Machine-learning estimates, not calculations

V_Zn-Si_Zn in zinc-blende ZnSe [F-43m, #216] was studied in surrogate HSE, where its binding energy (positive if they attract) (Si_Zn(+2) + v_Zn(-2) → Si_Zn–v_Zn(0)) equals 1.62 eV.
Hf_i-B_Hf in hafnium zirconate (HfZrO4) [Pc, #7] (an ordered alloy) was studied in ML-estimated HSE, where its binding energy (positive if they attract) (B_Hf(-1) + Hf_i(-2) → B_Hf–Hf_i(-3)) equals 2.03 eV.
Fe_i-Nb_Mo in 2H-moly disulfide was studied in ML-estimated HSE, where its binding energy (positive if they attract) (Fermi level at the valence band's top) equals 0.98 eV.
Zn_Ga-Sb_Ga in indium gallium zinc oxide (InGaZnO4) [P2/m, #10] (an ordered alloy) was studied in estimated HSE, where its binding energy (positive if they attract) (Fermi level at the conduction band's bottom) equals 0.85 eV.